Estimates, from a fitted model

# ML-estimated band gap [eV]; ML-estimated Debye temperature [kelvins]
SrBi2Zr3O10 3.5 430
ZnSbTe 0.9 200
K3Rb3Al2Sn3As6 1.0 190
HfS2.97Te0.03 2.1 250
InSbS3 1.7 220
Cd0.85Hg0.15Te 0.9 150
PtSe 0.76 190
Ca3Si0.4Ge0.6O 0.8 440
CsBe4As3 1.4 360
ZnIn2Se3.8Te0.2 1.8 210
RbTi1.62Os0.38Se4 0.32 180
Rb2Ba3As4O14 4.7 290
La2RuO2Se3 0.40 250
R3 BaGa2GeO6 4.6 420
Ag2WS4 2.1 150
CeLi2P2S7 2.3 280
P63/mmc Hg3SbBO3 2.1 170
Ba4Cr3S8Cl 1.5 260
BaCo2O4 1.2 340
Re6Cu4S11 1.0 240
P-1 Gd2Te5O13 3.7 280
Ga2SiPbS6 2.8 240
NaNb0.28Ta0.72S3 1.3 250
Fddd NbCuTl2Se4 1.7 140